# Machine-learning estimates for possibly hypothetical materials (not simulated directly)

At the ML-DFT (r2SCAN) level, a dilute Ag solute in Zr (space group P6/mmm) shows a solution energy relative to the elemental solute of 0.29 eV.

At the ML-r2SCAN+rVV10 level, Th in dilute solid solution in 9R Cu shows a solution energy relative to the elemental solute of 1.56 eV.